Estimated by a model fitted to DFT

When the hexagonal Nb2GaC(10-10)/orthorhombic Ta3S2(010) interface is calculated with ML-r2SCAN+rVV10, the work of separation is 1.2 J/m². When the cubic InP(110)/orthorhombic LaYO3(001) interface is calculated with ML-r2SCAN+rVV10, the work of separation is 1.42 J/m². When the cubic NdHg(110)/orthorhombic ZrSi2(001) interface is calculated with ML-r2SCAN+rVV10, the work of separation is 2.11 J/m². We ran ML-r2SCAN+rVV10 on R32 Ni3S2(10-11) on P6/mmm VB2(10-11) and found that its work of separation is 2.05 J/m². We ran ML-r2SCAN+rVV10 on the hexagonal Zr(10-10)/monoclinic CuAl(10-1) interface and found that its work of separation is 3.53 J/m². We ran ML-r2SCAN+rVV10 on the rhombohedral GeTe(11-20)/tetragonal Bi2O2Te(103) interface and found that its work of separation is 0.57 J/m². We ran ML-r2SCAN+rVV10 on the cubic V3Sb(110)/cubic SrCl2(110) interface (remark: this method failed a lab check: work of separation) and found that its work of separation is 1.15 J/m². We ran ML-r2SCAN+rVV10 on the orthorhombic Ag3Sn(001)/cubic ScS(100) interface and found that its work of separation is 1 J/m². We ran ML-r2SCAN+rVV10 on Pm-3m LuMg(100) on Pm-3m TiRu(111) and found that its work of separation is 4.44 J/m². We ran ML-r2SCAN+rVV10 on the tetragonal Hf2Si(001)/orthorhombic BaCl2(100) interface (remark: this method failed a lab check: work of separation) and found that its work of separation is 0.92 J/m². We ran ML-r2SCAN+rVV10 on P63/mmc Cd(10-10) on R-3m PtCoO2(0001) and found that its work of separation is 3.76 J/m². When the tetragonal Cu2CdGeSe4(001)/tetragonal LiOH(001) interface is calculated with ML-r2SCAN+rVV10, the work of separation is 0.24 J/m². We ran ML-r2SCAN+rVV10 on the tetragonal Pd4S(100)/orthorhombic CaTiO3(001) interface (remark: this method failed a lab check: work of separation) and found that its work of separation is 1.19 J/m². When the tetragonal ZrO2(001)/monoclinic ScNbO4(110) interface is calculated with ML-r2SCAN+rVV10, the work of separation is 1.44 J/m². We ran ML-r2SCAN+rVV10 on the cubic CsCl(100)/rhombohedral CuGaO2(01-12) interface and found that its work of separation is 0.61 J/m². We ran ML-r2SCAN+rVV10 on the hexagonal Mg(0001)/tetragonal MnIr(112) interface and found that its work of separation is 2.97 J/m².